Estimates, from a fitted model

ML-estimated melting point [K]
Ca₁₂As₉P₂ 1600
GaO₃ 1000
TbRb3Cl6 1100
Eu2S3 1800
Ti₁.₁Mn₁.₉ 1600
RbV₄N₇ 1500
Li3PO3 (R3m) 1200
BiS₀.₉₄Se₀.₀₆ 950
ErTi₂ 1600
Rb₂SeI₆ 690
PdSi₂ 1200
Na₂P 1000
KSn2I5 (I4/mcm) 610
orthorhombic Te₂O (Pmn2₁, #31) 790
Cs₂MgCoCl₆ 870
HoMg₃Pt₂ 1500